Estimates for ideal, clean interfaces

{"formula": "tetragonal PbF4(001) on top of trirutile-type MgTa2O6(100)", "xc": "estimated r²SCAN+rVV10", "work of separation [J/m²]": 0.94}
{"formula": "cubic RuAl(100) on top of cubic Ca(110)", "xc": "estimated r²SCAN+rVV10", "work of separation [J/m²]": 3.01}
{"formula": "cubic TiN(100) on top of cubic InAs(110)", "xc": "estimated r²SCAN+rVV10", "remark": "this method failed a lab check: work of separation", "work of separation [J/m²]": 0.79}
{"formula": "face-centered cubic Pd(111) on top of cubic GaAs(111)B", "xc": "estimated r²SCAN+rVV10", "remark": "this method failed a lab check: work of separation", "work of separation [J/m²]": 2.68}
{"formula": "I4/mcm Hf2Ge(101) on R-3m MgCN2(01-12)", "xc": "estimated r²SCAN+rVV10", "remark": "this method failed a lab check: work of separation", "work of separation [J/m²]": 1.07}
{"formula": "C49 ZrSi2(010) on top of tetragonal CuAl2(211)", "xc": "estimated r²SCAN+rVV10", "work of separation [J/m²]": 3.13}
{"formula": "cubic YP(100) on top of face-centered cubic Rh(100)", "xc": "estimated r²SCAN+rVV10", "work of separation [J/m²]": 3.23}
{"formula": "TiSi2(001) [Fddd] on top of hexagonal TiB2(0001)", "xc": "estimated r²SCAN+rVV10", "work of separation [J/m²]": 4.85}
{"formula": "orthorhombic OsP2(101) on top of tetragonal Ba2CaWO6(110)", "xc": "estimated r²SCAN+rVV10", "work of separation [J/m²]": 1.55}
{"formula": "tetragonal Y2BiO2(103) on top of cubic LaCd(100)", "xc": "estimated r²SCAN+rVV10", "work of separation [J/m²]": 1.62}
{"formula": "orthorhombic Nb5B6(010) on top of hexagonal BeO(11-20)", "xc": "estimated r²SCAN+rVV10", "remark": "this method failed a lab check: work of separation", "work of separation [J/m²]": 2.15}
{"formula": "orthorhombic Cu3Sn(100) on top of tetragonal NiF2(110)", "xc": "estimated r²SCAN+rVV10", "remark": "this method failed a lab check: work of separation", "work of separation [J/m²]": 0.65}
{"formula": "Fm-3m PaAs(100) on P63/mmc SrIn2P2(0001)", "xc": "estimated r²SCAN+rVV10", "remark": "this method failed a lab check: work of separation", "work of separation [J/m²]": 1.49}
{"formula": "tetragonal CoGa3(001) on top of hexagonal Zr(0001)", "xc": "estimated r²SCAN+rVV10", "work of separation [J/m²]": 3.6}
{"formula": "tetragonal Ir3Si(001) on top of hexagonal Ta2AlC(0001)", "xc": "estimated r²SCAN+rVV10", "work of separation [J/m²]": 7.01}
{"formula": "face-centered cubic Rh(100) on top of tetragonal Zr2Ni(110)", "xc": "estimated r²SCAN+rVV10", "work of separation [J/m²]": 5.62}
{"formula": "P63/mmc Re(10-11) on P63/m AcCl3(10-10)", "xc": "estimated r²SCAN+rVV10", "remark": "this method failed a lab check: work of separation", "work of separation [J/m²]": 0.76}
{"formula": "orthorhombic BaAg2(112) on top of tetragonal Nb3B2(110)", "xc": "estimated r²SCAN+rVV10", "work of separation [J/m²]": 2.37}
{"formula": "Fm-3m Pb(100) on R-3m Ge4As2Te7(0001)", "xc": "estimated r²SCAN+rVV10", "remark": "this method failed a lab check: work of separation", "work of separation [J/m²]": 0.48}
{"formula": "hexagonal Ta3AlC2(0001) on top of tetragonal V3B2(110)", "xc": "estimated r²SCAN+rVV10", "work of separation [J/m²]": 5.98}
{"formula": "rhombohedral ZnSnF6(01-12) on top of hexagonal GaN(10-10)", "xc": "estimated r²SCAN+rVV10", "work of separation [J/m²]": 0.83}
{"formula": "R-3m Bi(01-12) on P21/c NdPO4(010)", "xc": "estimated r²SCAN+rVV10", "remark": "this method failed a lab check: work of separation", "work of separation [J/m²]": 0.24}
{"formula": "hexagonal BaAgSb(10-10) on top of cubic K2SnCl6(110)", "xc": "estimated r²SCAN+rVV10", "work of separation [J/m²]": 1.05}
{"formula": "orthorhombic Pd7Se4(100) on top of tetragonal HfSiS(001)", "xc": "estimated r²SCAN+rVV10", "work of separation [J/m²]": 1.07}
{"formula": "P6/mmm ThNi2(0001) on Fd-3m HfMo2(111)", "xc": "estimated r²SCAN+rVV10", "work of separation [J/m²]": 4.9}
{"formula": "R-3c LaCuO3(01-12) on I-4 ZnIn2Te4(001)", "xc": "estimated r²SCAN+rVV10", "remark": "this method failed a lab check: work of separation", "work of separation [J/m²]": 1.36}
{"formula": "orthorhombic Ru2Si(010) on top of β-DyH2(110)", "xc": "estimated r²SCAN+rVV10", "work of separation [J/m²]": 2.64}
{"formula": "tetragonal Nb5Te4(110) on top of cubic VN(100)", "xc": "estimated r²SCAN+rVV10", "work of separation [J/m²]": 0.81}
{"formula": "tetragonal NbPd3(112) on top of rhombohedral ZnSnF6(01-12)", "xc": "estimated r²SCAN+rVV10", "remark": "this method failed a lab check: work of separation", "work of separation [J/m²]": 1.04}
{"formula": "tetragonal WSi2(110) on top of tetragonal PdHg(110)", "xc": "estimated r²SCAN+rVV10", "work of separation [J/m²]": 2.76}
{"formula": "P21/m PbTi3O7(001) on Pnma ThS2(001)", "xc": "estimated r²SCAN+rVV10", "work of separation [J/m²]": 1.18}
{"formula": "Pa-3 PdAs2(100) on I4/mmm In(101)", "xc": "estimated r²SCAN+rVV10", "work of separation [J/m²]": 1.37}